Properties predicted by machine learning.

- Sn3Sb2As [I4/mmm]: ML-r2SCAN+rVV10 lightness in the CIE L*a*b* color space 92.5
- V₂CoPd₃ [Cmmm]: ML-r²SCAN lightness in the CIE L*a*b* color space 82.6
- Dy₂CoGe₆ [P-3m1]: ML-r²SCAN lightness in the CIE L*a*b* color space 81.1
- HfAl3 [R-3m]: ML-r²SCAN lightness in the CIE L*a*b* color space 79.5
- SrY₂As₂ [P4/mbm]: ML-r²SCAN lightness in the CIE L*a*b* color space 65.1
- MgRhZn₄ [F-43m]: ML-r²SCAN lightness in the CIE L*a*b* color space 77.5
- SrCa2Mg6SnGe2Pt3 [C2]: ML-r²SCAN lightness in the CIE L*a*b* color space 75.6
- TiMnAl₂ [P2₁]: ML-r²SCAN lightness in the CIE L*a*b* color space 76.9